A fitted model's guesses for materials that may not exist:

Formula & Space group & Case & Functional & Remark & Result \\
\hline
thallium(0001) on rock salt-structured potassium chloride (110) & - & - & ML-r2SCAN+rVV10 & this method failed a lab check & work of separation 0.26 J/m² \\
triclinic Ca-Tl-Pd compound Ca$_{6}$Tl$_{5}$Pd$_{5}$ & P$\bar{1}$, No. 2 & (1$\bar{1}$0) face & ML-r2SCAN & - & adsorption energy of F by r2SCAN -2.51 eV \\
orthorhombic Na-Cd compound Na$_{3}$Cd$_{11}$ & Immm, No. 71 & - & ML-PBEsol + spin-orbit coupling & - & resistivity at 300 K 19.9 μΩ cm \\
CdTe & P63mc & In on Cd's site & ML-HSE06 & further charges may be stable & transition level above valence band (+1/0) 1.61 eV \\
amorphous 44.9Al$_{2}$O$_{3}$·36.2TiO$_{2}$·18.8HfO$_{2}$ & - & - & ML-r2SCAN+rVV10 & a learned potential made the glass & formation energy -3.32 eV/atom \\
tetragonal Mn-Ir compound MnIr & P4/mmm, No. 123 & - & ML-r2SCAN & - & mean linear thermal expansion at 300 K 9.2 ppm/K \\
orthorhombic Zn$_{2}$SiO$_{4}$ & Imma, No. 74 & - & ML-r2SCAN & - & static dielectric constant 12.2 \\
rhombohedral niobium gold carbide Nb$_{2}$AuC & R3m, No. 160 & (01$\bar{1}$8) face & ML-RPBE & - & adsorption energy of CH3 by RPBE 0.12 eV \\
tetragonal Hf$_{2}$Sb$_{2}$S & I4/mmm, No. 139 & - & ML-r2SCAN & - & predicted band gap 0.00 eV \\
amorphous 58Nb$_{2}$O$_{5}$·42Lu$_{2}$O$_{3}$ & - & - & ML-r2SCAN+rVV10 & a learned potential made the glass & formation energy -3.22 eV/atom \\
ErRh2Zn2 & I4/mmm & (104) surface & ML-r2SCAN & - & surface energy 1.48 J/m2 \\
3C-SiC(110) covered by Sc$_{5}$Si$_{3}$ & - & - & ML-r2SCAN with HSE06 band edges & this method failed a lab check & electron barrier 0.41 eV \\
monoclinic Sc$_{6}$Ni$_{3}$Sb$_{3}$MoO$_{21}$ & C2/c, No. 15 & - & ML-r2SCAN+U & - & hole mass 14.2 m_e \\
tetragonal WMoTaZrC$_{3}$ & I4/mmm, No. 139 & neutral C vacancy, C-rich & ML-r2SCAN & - & formation energy 0.35 eV \\
PbHf$_{x}$Ge$_{1-x}$O$_{3}$ (x = 0.25)/K$_{0.5}$Ag$_{0.5}$Ta$_{0.5}$Sb$_{0.5}$O$_{3}$ interface grown on CaTiO$_{3}$(001) & - & - & an ML model of a dielectric-dependent hybrid + spin-orbit coupling & this method failed a lab check & electron barrier from the first layer into the second 0.81 eV \\
amorphous SiO$_{2}$–HfO$_{2}$ dielectric stack incorporating a layer of Dy–Po–O with cation fractions of 75% Dy and 25% Po & - & - & ML-r2SCAN & a learned potential made the glass; this method failed a lab check; the HfO2 is largely crystalline & threshold shift -0.684 V \\
bilayer of CoTiS$_{3}$ & - & - & ML-r2SCAN+rVV10 & this method failed a lab check & work of separation 0.375 J/m² \\
omega-Hf & - & isolated Mn solute atom & ML-r2SCAN & - & heat of solution from its element 0.48 eV \\
triclinic FeB$_{2}$S$_{4}$ & P$\bar{1}$, No. 2 & - & ML-GW (G₀W₀@r2SCAN) & - & predicted band gap 1.55 eV \\
aluminum arsenide (110) covered by Sc$_{3}$CoC$_{4}$ & - & - & ML-r2SCAN & - & interface energy 0.21 J/m² \\
amorphous Ge$_{60}$Te$_{4}$Se$_{36}$ & - & - & ML-r2SCAN & a learned potential made the glass & static dielectric constant 22.8 \\
cubic Mn & Im$\bar{3}$m, No. 229 & isolated Hf solute atom & ML-r2SCAN & - & heat of solution from its element 0.14 eV \\
crystalline W$_{3}$Mg/zirconia gate stack & - & - & ML-r2SCAN & a learned potential made the glass & unrelaxed work of separation 3.20 J/m² \\
trigonal magnesium aluminum hydride MgAl$_{2}$H$_{8}$ & P$\bar{3}$m1, No. 164 & - & ML-HSE06 & - & predicted band gap 5.71 eV \\
orthorhombic Co$_{2}$GeO$_{5}$ & Amm2, No. 38 & - & ML-r2SCAN & - & electronic permittivity by r2SCAN 6.18 \\
rhombohedral Sr-Au-Al compound SrAu$_{5}$Al & R3c, No. 161 & - & ML-r2SCAN & - & predicted band gap 0.00 eV \\
Ra2CeTaO6 & C2/m & - & ML-r2SCAN+U and HSE06 & - & static dielectric constant 32.9 \\
Ta2Se on AlGaN2(10-10) & - & - & ML-r2SCAN with HSE06 band edges & this method failed a lab check & electron barrier 1.69 eV \\
Cs8Na2ZnSi5Ge4 & P21/m & - & ML-r2SCAN & - & electron effective mass 0.98 m_e \\
amorphous Y0.6Ga0.4O1.5 on GaN & - & - & ML-r2SCAN with hybrid band edges & a learned potential made the glass; this method failed a lab check & electron barrier 1.08 eV \\
LaDyO3 & P3m1 & (01-12) surface & ML-r2SCAN & - & surface energy 1.01 J/m2 \\
orthorhombic technetium phosphide TcP$_{3}$ & Pnma, No. 62 & (101) face & ML-r2SCAN & - & ionization potential 4.94 eV \\